Zn$_{0.8125}$Mg$_{0.1875}$S$_{0.0625}$Se$_{0.9375}$/Ge$_{0.125}$Si$_{0.875}$ heterostructure, coherently strained to (001)-oriented Si$_{0.75}$Ge$_{0.25}$
functional: ML-HSE06 with spin–orbit coupling
remark: this method failed a lab check
hole barrier from the first layer into the second: -0.8 eV

GaSb$_{0.375}$As$_{0.625}$/Al$_{0.25}$Ga$_{0.75}$As$_{0.625}$Sb$_{0.375}$ heterostructure, coherently strained to (001)-oriented InP
functional: ML-HSE06 with spin–orbit coupling
remark: this method failed a lab check
hole barrier from the first layer into the second: 0.1 eV

Si0.9375Sn0.0625/Si0.5Ge0.5 on Si0.75Ge0.25(001)
functional: ML-HSE06 with spin–orbit coupling
remark: this method failed a lab check
hole barrier from the first layer into the second: -0.3 eV

In0.1875Ga0.8125As0.1875Sb0.8125/InP0.6875Sb0.3125 on InP0.875Sb0.125(001)
functional: ML-HSE06 with spin–orbit coupling
remark: this method failed a lab check
hole barrier from the first layer into the second: 0.4 eV

Ga$_{0.875}$In$_{0.125}$As/Mg$_{0.0625}$Zn$_{0.9375}$Se heterostructure, coherently strained to (001)-oriented GaAs
functional: ML-HSE06 with spin–orbit coupling
remark: this method failed a lab check
hole barrier from the first layer into the second: 1.0 eV

Sn$_{0.125}$Si$_{0.875}$/In$_{0.0625}$Ga$_{0.9375}$As$_{0.75}$P$_{0.25}$ heterostructure, coherently strained to (001)-oriented In$_{0.0625}$Ga$_{0.9375}$As
functional: ML-HSE06 with spin–orbit coupling
remark: this method failed a lab check
hole barrier from the first layer into the second: 0.2 eV

In$_{0.5625}$Ga$_{0.4375}$As$_{0.875}$P$_{0.125}$/GaSb$_{0.5}$P$_{0.5}$ heterostructure, coherently strained to (110)-oriented GaAs
functional: ML-HSE06 with spin–orbit coupling
remark: this method failed a lab check
hole barrier from the first layer into the second: -0.2 eV

InP/Ga$_{0.875}$In$_{0.125}$As heterostructure, coherently strained to (001)-oriented GaAs
functional: ML-HSE06 with spin–orbit coupling
remark: this method failed a lab check
hole barrier from the first layer into the second: -0.3 eV

ZnTe$_{0.6875}$S$_{0.3125}$/GaP$_{0.75}$As$_{0.25}$ heterostructure, coherently strained to (001)-oriented GaAs
functional: ML-HSE06 with spin–orbit coupling
remark: this method failed a lab check
hole barrier from the first layer into the second: 0.2 eV

Ga$_{0.5}$In$_{0.5}$As/Hg$_{0.25}$Cd$_{0.75}$S$_{0.8125}$Te$_{0.1875}$ heterostructure, coherently strained to (001)-oriented In$_{0.625}$Al$_{0.375}$As
functional: ML-HSE06 with spin–orbit coupling
remark: this method failed a lab check
hole barrier from the first layer into the second: 0.6 eV

In$_{0.4375}$Al$_{0.5625}$As$_{0.625}$P$_{0.375}$/Ga$_{0.5}$Al$_{0.5}$As heterostructure, coherently strained to (001)-oriented In$_{0.1875}$Al$_{0.8125}$As
functional: ML-HSE06 with spin–orbit coupling
remark: this method failed a lab check
hole barrier from the first layer into the second: -0.2 eV

Ge/Ga$_{0.1875}$Al$_{0.8125}$As heterostructure, coherently strained to (001)-oriented GaAs
functional: ML-HSE06 with spin–orbit coupling
remark: this method failed a lab check
hole barrier from the first layer into the second: 1.1 eV

AlSb$_{0.0625}$As$_{0.9375}$/Ga$_{0.875}$In$_{0.125}$As heterostructure, coherently strained to (001)-oriented InP
functional: ML-HSE06 with spin–orbit coupling
remark: this method failed a lab check
hole barrier from the first layer into the second: -0.4 eV

Al$_{0.0625}$Ga$_{0.9375}$As$_{0.4375}$P$_{0.5625}$/Hg$_{0.1875}$Zn$_{0.8125}$S$_{0.5}$Se$_{0.5}$ heterostructure, coherently strained to (001)-oriented GaAs
functional: ML-HSE06 with spin–orbit coupling
remark: this method failed a lab check
hole barrier from the first layer into the second: 0.7 eV

GaAs/Sn$_{0.03125}$Si$_{0.96875}$ heterostructure, coherently strained to (001)-oriented Ge
functional: ML-HSE06 with spin–orbit coupling
remark: this method failed a lab check
hole barrier from the first layer into the second: 0.0 eV

Zn0.875Cd0.125Se/Al0.3125Ga0.6875As0.75P0.25 on GaP(110)
functional: ML-HSE06 with spin–orbit coupling
remark: this method failed a lab check
hole barrier from the first layer into the second: -0.6 eV